# Neural-network predictions for known or invented materials (not first-principles results)

Ba4Sr6Sn5S10O10 in P-1
functional: ML-r²SCAN
r2SCAN-calculated ε$_{inf}$: 4.34

orthorhombic Zn$_{3}$(OH)$_{2}$F$_{4}$ in Pnnm
functional: ML-r²SCAN
ε$_{∞}$: 2.58

rhombohedral PbBaMoO$_{6}$ in R3m
functional: ML-r²SCAN
r2SCAN-calculated ε$_{inf}$: 4.69

monoclinic Li$_{4}$Ca$_{3}$Ge$_{2}$N$_{6}$ in C2/m
functional: ML-r²SCAN
r2SCAN-calculated ε$_{inf}$: 4.94

monoclinic C$_{12}$H$_{15}$ClFN in P2$_{1}$
functional: ML-r²SCAN
r2SCAN-calculated ε$_{inf}$: 2.65

orthorhombic Ca$_{3}$At$_{4}$H$_{4}$Cl$_{2}$ in Pbcn
functional: ML-r²SCAN
r2SCAN-calculated ε$_{inf}$: 3.50

RbLi2BO3 in Pnma
functional: ML-r²SCAN
ε$_{∞}$: 2.52

orthorhombic TlCuPb$_{3}$O$_{7}$ in Pmm2
functional: ML-HSE06, on the structure from r2SCAN
optical dielectric constant ε$_{∞}$ calculated with HSE06: 5.94

La36W5SeO72 in P-1
functional: ML-HSE
ε$_{∞}$: 4.08

Lu2Zr2O7 in C2/m
functional: ML-r²SCAN
ε$_{∞}$: 3.55

ZnGeF6 in R-3
functional: ML-HSE
ε$_{∞}$: 2.17

rhombohedral CdAl$_{18}$P$_{18}$S in R3
functional: ML-r2SCANh
ε$_{∞}$: 7.04

orthorhombic Li$_{4}$PbS$_{4}$ in Pnma
functional: ML-r²SCAN
ε$_{∞}$: 4.76

triclinic Mg$_{2}$MnZnSi$_{2}$O$_{8}$ in P$\bar{1}$
functional: ML-HSE
ε$_{∞}$: 2.91

triclinic TlCuCd$_{2}$Sb$_{2}$S$_{6}$ in P$\bar{1}$
functional: ML-HSE06, on the structure from r2SCAN
ε$_{∞}$: 7.14

orthorhombic Al$_{8}$In$_{3}$Sb$_{4}$P$_{15}$ in Cmc2$_{1}$
functional: ML-r²SCAN
r2SCAN-calculated ε$_{inf}$: 10.1